# Values estimated by a neural network for known or invented materials (not first-principles results)

We ran ML-r2SCAN on Ca3SnCl2 [Cmcm] (at 300 K) and found that its heat capacity weighted anharmonic linewidth percent of frequency is 3.55.

When Sr4As2O [I4/mmm] is calculated with ML-r²SCAN+rVV10 and r²SCAN, the strongest infrared line is 316 cm-1.

When SrCa2CdF8 [P21] is calculated with ML-r2SCAN, the electron density of states mass is 0.63 m_e.

When Pnma TiSi(001) on Fm-3m LaBi(100) is calculated with ML-r²SCAN+rVV10, the contact potential is 0.15 eV.

When Hf5ZrAg4 [P4/mmm] is calculated with ML-r2SCAN, the elastic constant (C33) is 141 GPa.

We ran ML-r²SCAN+rVV10 on K6Te2O [P-3m1] and found that its distance to the next conduction band is 1.29 eV.

We ran ML-r2SCAN on Ti4Al4C7 [P-3m1] and found that its highest plasma frequency is 3.39 eV.

We ran ML-r²SCAN+rVV10 on NaAsS [P-421m] and found that its cohesive energy is 3.14 eV/atom.

When CuBiTe [Pnma] is calculated with ML-r²SCAN+rVV10, the permittivity at 633 nm (ε1) is 11.4.

When La8Mn10AlCuO29 [Pmma] is calculated with ML-r²SCAN+U, the resistivity times mean free path along worst axis is 203 ×10⁻¹⁶ Ω m².

We ran ML-r²SCAN+U on MgScTaO5 [P-1] and found that its estimated least direct gap is 4.53 eV.

We ran ML-HSE06 on AlO(HSO4)(SO4) [P21/c] and found that its estimated least direct gap is 7.82 eV.

When Cs3RbS2 [P-4m2] is calculated with ML-r²SCAN+rVV10 shifted to the HSE06 gap, the estimated onset above band gap is 0.438 eV.

We ran ML-r2SCAN on a neutral Va_Y center in Ba3Y2O6 [I4/mmm] (Y-rich) and found that its unrelaxed formation energy is 14.6 eV.

We ran ML-r2SCAN on CaSiTeO6 [P312] and found that its size of hydrostatic d is 0.00 pC/N.

When the (0001) surface of NaCu3S2 [R-3m] (from the bulk band edges) is calculated with ML-r²SCAN+rVV10, the electron affinity is 2.17 eV.